Machine-learning estimates, not calculations

| Formula | Method | Remark | Result |
|---|---|---|---|
| YB<sub>4</sub>(100) (P4/mbm) grown on BaZrO<sub>3</sub>(100) (Pm-3m) | ML-predicted r2SCAN+rVV10 | this method failed a lab check: work of separation | work of separation (WoS) 2 J m-2 |
| Cu(111) (Fm-3m) grown on K<sub>2</sub>PdCl<sub>6</sub>(111) (Fm-3m) | ML-predicted r2SCAN+rVV10 | this method failed a lab check: work of separation | work of separation (WoS) 1.27 J m-2 |
| I4/mcm Fe2B(101) on P3221 SiO2(01-11) | ML-predicted r2SCAN+rVV10 | this method failed a lab check: work of separation | work of separation (WoS) 1.61 J m-2 |
| NiAl(111) (Pm-3m) grown on MgAl<sub>2</sub>Se<sub>4</sub>(0001) (R-3m) | ML-predicted r2SCAN+rVV10 | this method failed a lab check: work of separation | work of separation (WoS) 1.17 J m-2 |
| Na(110) on MgO(001) (rock salt structure) | ML-predicted r2SCAN+rVV10 | this method failed a lab check: a work of adhesion's change between two substrates | interfacial cleavage energy 0.21 J m-2 |
| Pm-3m LuPd(111) on Pn-3m SiC2N4(111) | ML-predicted r2SCAN+rVV10 | this method failed a lab check: work of separation | work of separation (WoS) 1.79 J m-2 |
| LaPt<sub>2</sub>(110) (Fd-3m) grown on CaNb<sub>2</sub>O<sub>6</sub>(100) (Pbcn) | ML-predicted r2SCAN+rVV10 | this method failed a lab check: work of separation | work of separation (WoS) 1.75 J m-2 |
| F-43m BN(110) on Fm-3m NaH(100) | ML-predicted r2SCAN+rVV10 | - | work of separation (WoS) 0.52 J m-2 |
| TlErS<sub>2</sub>(0001) (R-3m) grown on KSmS<sub>2</sub>(0001) (R-3m) | ML-predicted r2SCAN+rVV10 | - | work of separation (WoS) 0.71 J m-2 |
| KYS<sub>2</sub>(0001) (R-3m) grown on CaGeN<sub>2</sub>(110) (I-42d) | ML-predicted r2SCAN+rVV10 | - | work of separation (WoS) 0.54 J m-2 |
| Ta<sub>2</sub>Si(101) (CuAl2 structure)/Au(111) interface | ML-predicted r2SCAN+rVV10 | this method has passed no lab check, and failed one on pairs that react | interfacial cleavage energy 2.99 J m-2 |
| TaB<sub>2</sub>(10-11) (P6/mmm) grown on SrAgP(10-10) (P6<sub>3</sub>/mmc) | ML-predicted r2SCAN+rVV10 | this method failed a lab check: work of separation | work of separation (WoS) 0.84 J m-2 |